Estimates for ideal, clean interfaces

Calculations on Pnma HfSi(110) on P-6m2 ZrTe(10-10) with estimated r2SCAN+rVV10 yield a W_sep of 1 J m⁻².
With estimated r2SCAN+rVV10, we obtain for LaPd₃ (100) (Pm3̄m)/Y₃Ge₅ (001) (Fdd2) a W_sep of 3.8 J m⁻².
Calculations on SrTiO₃ (110) (Pm3̄m)/GaAs (100) (F4̄3m) with estimated r2SCAN+rVV10 yield a W_sep of 0.8 J m⁻².
Calculations on Pt₂Si (100) (I4/mmm)/YB₂ (112̄0) (P6/mmm) with estimated r2SCAN+rVV10 yield a W_sep of 3.9 J m⁻².